Machine-learning estimates, not calculations

According to estimated r²SCAN+rVV10, a SrPd5(10-10) (P6/mmm)/Cu3Sn(021) (Pmmn) stack has a work of separation of 3.1 J m⁻². At the estimated r²SCAN+rVV10 level, a magnesium bismuthate (110) (P4_2/mnm)/barium titanate (110) (P4mm) stack shows a work of separation of 1.7 J m⁻². At the estimated r²SCAN+rVV10 level, Pm-3m FeNi3(100) on C2/c LiTa3O8(110) (remark: this method failed a lab check: work of separation) shows a work of separation of 1.5 J m⁻². According to estimated r²SCAN+rVV10, a HoTl(110) (Pm-3m)/zirconium dodecaboride (110) (Fm-3m) stack has a work of separation of 3.2 J m⁻². According to estimated r²SCAN+rVV10, a hafnium silicate (100) (I4_1/amd)/potassium chloride (100) (Fm-3m) stack has a work of separation of 0.5 J m⁻². According to estimated r²SCAN+rVV10, Fd-3m LaMg2(100) on P63/mmc Ti2InN(0001) has a work of separation of 2.5 J m⁻². At the estimated r²SCAN+rVV10 level, a rhodium(111) (Fm-3m)/zinc antimonate (100) (P4_2/mnm) stack (remark: this method failed a lab check: work of separation) shows a work of separation of 1.9 J m⁻². At the estimated r²SCAN+rVV10 level, a tantalum nitride (10-10) (P-6m2)/HfMo2(110) (Fd-3m) stack shows a work of separation of 4.1 J m⁻². According to estimated r²SCAN+rVV10, P-6m2 MoC(10-11) on Pm-3m TbZn(111) has a work of separation of 3.3 J m⁻². According to estimated r²SCAN+rVV10, a palladium monotelluride (0001) (P6_3/mmc)/lanthanum(0001) (P6_3/mmc) stack has a work of separation of 3.1 J m⁻². According to estimated r²SCAN+rVV10, the Cu3Au(111)–titanium dioxide (101) (anatase type) interface (remark: this method failed a lab check: a work of adhesion's change between two substrates) has a work of separation of 0.7 J m⁻². At the estimated r²SCAN+rVV10 level, P4/mmm NbRu(101) on P-3m1 Nd2O2Se(01-11) (remark: this method failed a lab check: work of separation) shows a work of separation of 1.7 J m⁻². At the estimated r²SCAN+rVV10 level, a Zr9S2(001) (I4_1/amd)/niobium arsenide (001) (I4_1md) stack shows a work of separation of 4.3 J m⁻². According to estimated r²SCAN+rVV10, an ErMg(111) (Pm-3m)/IrGe(101) (Pnma) stack has a work of separation of 3.5 J m⁻². According to estimated r²SCAN+rVV10, a HgIn(01-12) (R-3m)/Mo2GaC(10-10) (P6_3/mmc) stack has a work of separation of 1.5 J m⁻². According to estimated r²SCAN+rVV10, a CuAl(10-1) (C2/m)/CuAu3(100) (Pm-3m) stack has a work of separation of 3.1 J m⁻².